## orthorhombic BaMg4Cu (space group Pbcn)
ML-r2SCAN results
predicted band gap: 0.00 eV

## film of Ta3Sn on ZnO (10-10)
ML-r2SCAN results
interface energy: -0.18 J/m²

## Sr2GeO4 (space group P21/c), B on Ge's site, in the growth that favours it most
ML-r2SCAN with HSE06 band edges results
remark: further charges may be stable
formation energy with Fermi level in mid gap: 0.25 eV

## Y3VPt12 (space group P4/mmm)
ML-r2SCAN results
phonon-limited resistivity at 300 K: 23.6 μΩ cm

## NiTe2/ML Sb2Te3 junction
ML-r2SCAN+rVV10 results
unrelaxed work of separation: 0.31 J/m²

## melt-quenched amorphous As18Sb26Se44Te12
ML-r2SCAN+D3 results
remark: a learned potential made the glass
formation energy: -0.07 eV/atom

## junction between InAs0.375P0.625 and In0.5625Al0.4375P on a (001) In0.75Al0.25As substrate
ML-HSE06+SOC results
remark: this method failed a lab check
electron barrier from the first layer into the second: 0.57 eV

## CsSc3Zr2N6 (space group P-3m1), (0001) surface, from the bulk band edges
ML-r2SCAN results
ionization energy: 1.72 eV

## a-Zr76Sr17Hf7
ML-r2SCAN results
remark: a learned potential made the glass
density: 5.94 g/cm³

## Na3YAl2Te6 (space group C2/m)
ML-r2SCAN results
hole mass: 0.58 m_e

## triclinic TaNbC2N4 (space group P-1)
ML-HSE06 results
predicted band gap: 0.07 eV

## cubic SrO (100)/Bi2In4Se9 (001) [P21/m] heterojunction
ML-r2SCAN+rVV10 with HSE06 band edges results
valence offset (film less substrate): -0.98 eV

## cubic Cu7Hg6 (space group I-43m), (1 0 0)-oriented surface
ML-r2SCAN results
work function: 4.36 eV

## AlCr2VS6 (space group R3)
ML-r2SCAN+D4 results
shear modulus: 55 GPa

## monoclinic MgFe2Cr3O8 (space group Cm)
ML-r2SCAN+U results
remark: without LO-TO splitting
highest zone-center phonon frequency: 678 cm-1

## rhombohedral Sc12Ge9S8 (space group R3m)
ML-r2SCAN results
predicted band gap: 0.00 eV

## hexagonal ruthenium (space group P63/mmc), dilute-limit Se incorporation
ML-r2SCAN results
heat of solution from its element: 1.92 eV

## tetragonal BeSiP2 (space group I-42d)
ML-r2SCAN results
remark: without LO-TO splitting
highest zone-center phonon frequency: 603 cm-1

## Sc7CrB16 (space group P6/mmm)
ML-r2SCAN results
formation energy: -0.84 eV/atom

## Ba35MgO36 (space group P3m1), (0001) surface
ML-r2SCAN results
surface energy: 0.46 J/m2

## cubic WTi2P (space group Fm-3m)
ML-HSE06 results
predicted band gap: 0.00 eV

## orthorhombic Ba5La5Ga2Co2Pt2Rh2 (space group Cmce)
ML-r2SCAN results
shear modulus: 11.8 GPa

## monoclinic Th5N4H8 (space group C2/m)
ML-r2SCAN results
remark: without LO-TO splitting
highest zone-center phonon frequency: 1350 cm-1

## junction between InAs and Al0.3125Ga0.6875As on a (001) InP substrate
ML-HSE06+SOC results
remark: this method failed a lab check
electron barrier from the first layer into the second: 0.66 eV